Rough figures, taken from calculations and perturbed at random.

Note on a Σ5(310) boundary in molybdenum with C in interstice 1, O in interstice 2 and another C replacing the tightly packed host atom: grain boundary segregation energy per defect with approximate r2SCAN (Ansatz, on a learned potential's structure, coarse mesh) is -1.74 eV.
In the approximate HSE06 description of the (V_As–Hᵢ) defect complex in zinc-blende GaAs (remark: v_As–H_i can rearrange into a lower defect; v_As can rearrange into a lower defect), the association energy (energy released on pairing) for neutral pair from neutral constituents is 2.77 eV.
Within the approximate r2SCAN+rVV10 approximation, the ideal work of separation (unrelaxed) for monolayer WSi2N4 on Pd(110) takes the value about 0.7 J/m².
Result for LaOBr on In2Se3-oct (remark: this method failed a lab check: barrier for holes), approximate r2SCAN+rVV10 with HSE06 band edges level, VBO (In₂Se₃-oct − LaOBr): 1.15 eV.
